Q: What does ML-r2SCAN meta-GGA give for amorphous Si49Ni29Zr22 oxide (remark: a learned potential made the glass)?
A: The static dielectric constant is 8.4.

Q: What does ML-r2SCAN meta-GGA give for a-HfO2-SiO2-Al2O3 (28.3 mol% SiO2 and 4.7 mol% Al2O3, balance HfO2) (remark: a learned potential made the glass)?
A: The static dielectric constant is 12.7.

Q: What does ML-r2SCAN meta-GGA give for a-Si0.86Al0.09B0.05O1.17N0.5 (remark: a learned potential made the glass)?
A: The static dielectric constant is 5.29.

Q: What does ML-r2SCAN meta-GGA give for a-SnO2-ZnO-HfO2-TeO2 (26 mol% ZnO, 15 mol% HfO2 and 6 mol% TeO2, balance SnO2) (remark: a learned potential made the glass)?
A: The static dielectric constant is 15.4.

Q: What does ML-r2SCAN meta-GGA give for a-Y2O3-P2O5 (36 mol% P2O5, balance Y2O3) (remark: a learned potential made the glass)?
A: The static dielectric constant is 12.4.

Q: What does ML-r2SCAN meta-GGA give for a-SnO2-Al2O3-Ga2O3 (17.7 mol% Al2O3 and 8.9 mol% Ga2O3, balance SnO2) (remark: a learned potential made the glass)?
A: The static dielectric constant is 12.8.

Q: What does ML-r2SCAN meta-GGA give for a-Si0.93Sr0.07O1.11N0.55 (remark: a learned potential made the glass)?
A: The static dielectric constant is 6.09.

Q: What does ML-r2SCAN meta-GGA give for a-Sc2O3-HfO2-Al2O3 (39.5 mol% Sc2O3 and 15.5 mol% Al2O3, balance HfO2) (remark: a learned potential made the glass)?
A: The static dielectric constant is 17.8.

Task: estimate the ML-r2SCAN meta-GGA result for a-S63Ge29Ta8 (remark: a learned potential made the glass).
Answer: static dielectric constant 7.5

Q: What does ML-r2SCAN meta-GGA give for a-B2O3-Na2O (36 mol% Na2O, balance B2O3) (remark: a learned potential made the glass)?
A: The static dielectric constant is 5.44.

Q: What does ML-r2SCAN meta-GGA give for a-Sn0.45In0.3Ga0.25O1.725 (remark: a learned potential made the glass)?
A: The static dielectric constant is 14.5.

Q: What does ML-r2SCAN meta-GGA give for amorphous Si73La15Al12 oxynitride with 39% N (remark: a learned potential made the glass)?
A: The static dielectric constant is 9.5.

Q: What does ML-r2SCAN meta-GGA give for a-Sb44In35S21 (remark: a learned potential made the glass)?
A: The static dielectric constant is 33.9.

Task: estimate the ML-r2SCAN meta-GGA result for amorphous Y2O3-doped ZrO2 (1.5 mol% Y2O3) (remark: a learned potential made the glass).
Answer: static dielectric constant 24.1

Task: estimate the ML-r2SCAN meta-GGA result for a-SiO2-P2O5-B2O3 (18 mol% P2O5 and 15.3 mol% B2O3, balance SiO2) (remark: a learned potential made the glass).
Answer: static dielectric constant 4.03

Task: estimate the ML-r2SCAN meta-GGA result for a-Se50Sb28As22 (remark: a learned potential made the glass).
Answer: static dielectric constant 21.4